Estimated by a model fitted to DFT

With estimated HSE06, we obtain for B on C's site next to Mg on Si's site in 4H-SiC (P63mc) (remark: shallow levels aren't counted) a (2+/1+) CTL above the VBM of 0.11 eV.

Calculations on La on Ce's site next to Sn on Ce's site in ceria (CeO2) (Fm-3m) with ML-predicted HSE06 yield a pair binding energy for neutral defects (positive = bound) of 0.49 eV.

With ML-HSE06, we obtain for the complex formed by zinc at a substitutional site and zinc at a substitutional site in diamond-cubic Ge a pair binding energy for Zn_Ge^{2-} + Zn_Ge^{2-} + 3 h⁺ ⇌ (Zn_Ge–Zn_Ge)^{1-} (positive = bound) of -0.11 eV.

Calculations on the complex formed by a zirconium dopant on a gallium site and a sodium interstitial in beta-Ga2O3 (No. 12) with surrogate HSE06 yield a pair binding energy for Zr_Ga^{1+} + Na_i^{1+} ⇌ (Zr_Ga–Na_i)^{2+} (positive = bound) of -0.34 eV.

With ML-predicted HSE06, we obtain for Ca on Si's site next to Zn on Si's site in β-Si3N4 (P63/m) (remark: shallow levels aren't counted) a (2-/3-) CTL above the VBM of 2.4 eV.

Calculations on the complex formed by tellurium at a substitutional site and a lithium interstitial in diamond cubic Si (No. 227) with estimated HSE06 yield a pair binding energy for neutral defects (positive = bound) of 0.43 eV.

With ML-estimated HSE06, we obtain for the complex formed by an arsenic dopant on a beryllium site and a calcium dopant on a beryllium site in wurtzite BeO (No. 186) a pair binding energy for As_Be^{1+} + Ca_Be^{0} ⇌ (As_Be–Ca_Be)^{1+} (positive = bound) of 0.17 eV.

Calculations on Pt migration by the interstitial mechanism in ZrO2 (P42/nmc) (tetragonal, charge 0) with estimated r²SCAN yield a migration barrier of 1.77 eV.

With ML-predicted r²SCAN, we obtain for P migration by the interstitial mechanism in CdTe (F-43m) (zinc-blende, charge +5) a migration barrier of 1.69 eV.

With estimated HSE06, we obtain for the complex formed by a potassium dopant on an aluminum site and a phosphorus dopant on an oxygen site in alpha-Al2O3 a pair binding energy for n-type limit, EF = Ec (positive = bound) of -0.58 eV.

Calculations on interstitial tin (Sn_i) diffusion in orthorhombic YF3 (No. 62) (net charge 0) with ML-estimated r²SCAN yield a migration barrier of 0.73 eV.

With surrogate HSE06, we obtain for W on Mo's site next to interstitial Na in 2H-MoS2 (P63/mmc) a pair binding energy for n-type limit, EF = Ec (positive = bound) of -0.1 eV.

With ML-predicted HSE06, we obtain for Hf on Al's site next to La on Al's site in wurtzite AlN (P63mc) a pair binding energy for Hf_Al^{1+} + La_Al^{0} ⇌ (Hf_Al–La_Al)^{1+} (positive = bound) of 0.13 eV.

Calculations on Fe migration by the vacancy mechanism in GaAs (F-43m) (zinc-blende, on Ga's site, paired with a vacancy of Ga, charge -3) with ML-predicted r²SCAN yield a migration barrier of 1.95 eV.

With ML-r²SCAN, we obtain for interstitial iron (Fe_i) diffusion in wurtzite GaN (No. 186) (triply positive) a migration barrier of 1.47 eV.

Calculations on the complex formed by a manganese interstitial and a nickel interstitial in h-BN (No. 194) with ML-estimated HSE06 (remark: shallow levels aren't counted) yield a (0/1-) CTL above the VBM of 4.56 eV.

With ML-estimated HSE06, we obtain for C on Hf's site next to Sr on Hf's site in HfZrO4 (Pc) (an ordered alloy) (remark: shallow levels aren't counted) a (2-/4-) CTL below the CBM of 0.85 eV.

Calculations on As on O's site next to Cu on Zn's site in wurtzite ZnO (P63mc) with ML-HSE06 yield a pair binding energy for As_O^{3+} + Cu_Zn^{1+} ⇌ (As_O–Cu_Zn)^{4+} (positive = bound) of 1.14 eV.

With ML-predicted r²SCAN, we obtain for interstitial chlorine (Cl_i) diffusion in tetragonal SrTiO3 (No. 140) (triply positive) a migration barrier of 1.52 eV.

With estimated HSE06, we obtain for the complex formed by palladium at a substitutional site and an iron interstitial in cubic C (No. 227) (remark: shallow levels aren't counted) a (2+/1+) CTL below the CBM of 5 eV.

Calculations on diffusion of the C_O-V_O complex in garnet Y3Al5O12 (No. 230) (doubly negative) with ML-estimated HSE06 yield a migration barrier of 3.65 eV.

With ML-HSE06, we obtain for the complex formed by an aluminum dopant on a hafnium site and a gallium dopant on a hafnium site in zircon-type HfSiO4 (remark: shallow levels aren't counted) a (1+/0) CTL above the VBM of 0.3 eV.

With ML-estimated HSE06, we obtain for the complex formed by a lutetium dopant on a tungsten site and a selenium-site vacancy in 2H-WSe2 (No. 194) (remark: shallow levels aren't counted) a (1-/2-) CTL above the VBM of 0.68 eV.

Calculations on the complex formed by a bromine dopant on an oxygen site and a strontium dopant on a hafnium site in ferroelectric orthorhombic HfO2 with ML-predicted HSE06 (remark: shallow levels aren't counted) yield a (1+/1-) CTL above the VBM of 1.31 eV.